These calculated values have been blurred a little, so none is exact

At the approximate HSE level, diffusion of the N_O-Vac_O complex in beryllium monoxide [P63mc, #186] (wurtzite, q = -1) (remark: At the highest saddle the closed shell isn't the lowest electronic state) shows a ΔEm for migration in the (0 0 1) plane of 5.15 eV.
At the approximate HSE level, Ru migration by the interstitial mechanism in ZrO2 [P21/c] (monoclinic, charge +4, unpaired electrons: 2) shows a migration barrier height along [1 0 1] of 3.26 eV.
At the approximate r²SCAN level, Sb migration by the interstitial mechanism in Si3N4 [P63/m] (β-phase, charge +1) shows a migration barrier height along [0 0 1] of 0.05 eV.
According to approximate r²SCAN, diffusion of the C_O-Vac_O complex in gallia [C2/m, #12] (β-phase, q = 0) has a migration barrier height along [0 1 0] of 2.71 eV.
At the approximate HSE level, diffusion of the Ca_Ga-Vac_Ga complex in gallium mononitride [P63mc, #186] (wurtzite, q = -4) (remark: The guest and the vacancy have formal charges of one sign, so they may repel, and be kept together only by the definition) shows a ΔEm for migration in the (0 0 1) plane of 1.95 eV.
At the approximate HSE level, Cl migration by the interstitial mechanism in HfSiO4 [I41/amd] (zircon-type, charge +1) (remark: The lowest form's or the saddle's largest moves, in the smaller cell and then in HSE06, add up to over 0.8 Å, so HSE06's value is less sure) shows a migration barrier height along [0 0 1] of 0.2 eV.
At the approximate HSE level, interstitial S diffusion in yttrium aluminium garnet [Ia-3d, #230] (garnet, q = -2) (remark: r2SCAN's barrier changed by +0.52 eV from the smaller supercell to the larger, so it may not be converged in the cell's size; In r2SCAN a form with the displaced host atom further from the guest, or the host further rearranged, lies up to 0.4 eV below the lowest compact form) shows a migration barrier height along [1 -1 -1] of 2.44 eV.
At the approximate HSE level, diffusion of the S_P-Vac_P complex in gallium monophosphide [F-43m, #216] (zinc-blende, q = -2) shows a three-dimensional migration energy of 3.17 eV.
At the approximate r²SCAN level, diffusion of the In_Au-Vac_Au complex in gold [Fm-3m, #225] (fcc) shows a three-dimensional migration energy of 0.85 eV.
According to approximate HSE, diffusion of the N_O-Vac_O complex in scandium(III) oxide [Ia-3, #206] (bixbyite, q = -1) has a three-dimensional migration energy of 3.04 eV.
According to approximate HSE, interstitial Zn diffusion in boron nitride [P63/mmc, #194] (hexagonal, q = +2) has a ΔEm for migration in the (0 0 1) plane of 0.02 eV.
At the approximate r²SCAN level, interstitial Si diffusion in tin(II) oxide [P4/nmm, #129] (tetragonal, q = +2) (remark: r2SCAN's barrier changed by +0.76 eV from the smaller supercell to the larger, so it may not be converged in the cell's size; The r2SCAN search in 216 sites also met a path whose top is at only about 1.3 eV) shows a ΔEm for migration in the (0 0 1) plane of 2.5 eV.
At the approximate HSE level, Mn migration by the interstitial mechanism in SrTiO3 [I4/mcm] (tetragonal, charge +2, unpaired electrons: 3) (remark: If the spin changes on the way, to 5 unpaired electrons, the barrier in r2SCAN in the smaller cell could be as low as 1.53 eV) shows a three-dimensional migration energy of 1.89 eV.
According to approximate r²SCAN, interstitial As diffusion in yttrium(III) fluoride [Pnma, #62] (orthorhombic, q = -1) has a three-dimensional migration energy of 1.05 eV.
According to approximate r²SCAN, diffusion of the N_S-Vac_S complex in zinc(II) sulfide [F-43m, #216] (zinc-blende, q = -1) (remark: The lowest form's or the saddle's largest moves, in the smaller cell and then in HSE06, add up to over 0.8 Å, so HSE06's value is less sure) has a three-dimensional migration energy of 3.29 eV.
At the approximate HSE level, Ag migration by the interstitial mechanism in In2O3 [Ia-3] (bixbyite, charge +1) shows a three-dimensional migration energy of 1.2 eV.
According to approximate r²SCAN, diffusion of the In_Al-Vac_Al complex in aluminium nitride [P63mc, #186] (wurtzite, q = -3) has a ΔEm for migration in the (0 0 1) plane of 2.77 eV.
At the approximate HSE level, interstitial Ar diffusion in hafnium dioxide [P21/c, #14] (monoclinic, q = 0) shows a ΔEm for migration in the (1 0 0) plane of 2.36 eV.
According to approximate r²SCAN, diffusion of the Be_Zn-Vac_Zn complex in zinc monoxide [P63mc, #186] (wurtzite, q = -2) has a three-dimensional migration energy of 1.57 eV.